AuInSe2 (space group P42/m) | ML-r2SCAN+rVV10 | energy offset between the first and second valence bands: 0.281 eV